Predictions of a model fitted to DFT for real and hypothetical materials:

[ML-r²SCAN+rVV10] Te₇₁Sn₁₈Ge₁₁ glass (remark: a learned potential made the glass): ρ = 5.79 g/cm³
[ML-r2SCAN meta-GGA] In₃NbS₆ (R3̄m, rhombohedral), In/S site exchange, charge: 0: ΔE for site exchange of a nearby atom pair = 2.82 eV
[ML-HSE06 + SOC] Ge/In0.1875Al0.0625Ga0.75As on Si(001) (remark: this method failed a lab check): VBO (Ge − In₀.₁₈₇₅Al₀.₀₆₂₅Ga₀.₇₅As) = 0.55 eV
[ML-HSE06 + SOC] AlP/SiSn (3.125% Sn) interface on a (001) Ge substrate (remark: this method failed a lab check): CBO (Si₀.₉₆₈₇₅Sn₀.₀₃₁₂₅ − AlP) = -0.22 eV
[ML-r2SCAN meta-GGA] yttrium monoarsenide(101̄2) surface (P6̄m2, hexagonal): γ_surf = 1.07 J/m^2
[ML-r²SCAN+rVV10] BaSrCaS3 (P-3m1): mh* = 0.97 m₀
[ML-r²SCAN with HSE06 band edges] Cs₃ZnH₅ (I4/mcm, tetragonal), Znᵢ center (remark: further charges may be stable): (-1/0) defect level above the top of the valence band = 3.30 eV
[ML-r²SCAN+rVV10] CsLaS2 (P4/mmm): incompressibility = 43.4 GPa